Estimates for ideal, clean interfaces

We ran estimated r2SCAN+rVV10 on Nb(110) on a X1 oxyorthosilicate-type La₂SiO₅(−101) substrate (remark: this method failed a lab check: a work of adhesion's change between two substrates) and found that its interfacial cleavage energy is 1.4 J/m2.
We ran estimated r2SCAN+rVV10 on Pm-3n Mo3Si(100) on Pnma Ni2Si(001) and found that its work of separation (WoS) is 4.7 J/m2.
We ran estimated r2SCAN+rVV10 on a film of hexagonal MnAs(10-10) on hexagonal CuAlO₂(10-10) (remark: this method failed a lab check: work of separation) and found that its work of separation (WoS) is 0.6 J/m2.
We ran estimated r2SCAN+rVV10 on a film of cubic HfW₂(110) on monoclinic LaTaO₄(100) (remark: this method failed a lab check: work of separation) and found that its work of separation (WoS) is 2.1 J/m2.
We ran estimated r2SCAN+rVV10 on Pm-3m VIr3(100) on Fm-3m Na2S(111) (remark: this method failed a lab check: work of separation) and found that its work of separation (WoS) is 1.2 J/m2.
We ran estimated r2SCAN+rVV10 on a film of cubic NbC(100) on CsCl-type YbIn(111) and found that its work of separation (WoS) is 1.8 J/m2.
We ran estimated r2SCAN+rVV10 on a film of trirutile Bi₂MgO₆(100) on cubic ZnSe(110) and found that its work of separation (WoS) is 1.3 J/m2.
When P6322 Ni3N(11-21) on Pnma Ni2Si(001) is calculated with estimated r2SCAN+rVV10, the work of separation (WoS) is 3.9 J/m2.
When P6222 NbSi2(10-11) on Pnma BaSi2O5(100) is calculated with estimated r2SCAN+rVV10 (remark: this method failed a lab check: work of separation), the work of separation (WoS) is 0.6 J/m2.
We ran estimated r2SCAN+rVV10 on Pm-3m TmTl(110) on F-43m CdSe(100) (remark: this method failed a lab check: work of separation) and found that its work of separation (WoS) is 1.4 J/m2.
We ran estimated r2SCAN+rVV10 on a film of rhombohedral Sb(0001) on C15 ZrW₂(110) and found that its work of separation (WoS) is 2.7 J/m2.
We ran estimated r2SCAN+rVV10 on F-43m HfPdSn(100) on P42/mnm TiO2(100) and found that its work of separation (WoS) is 1.5 J/m2.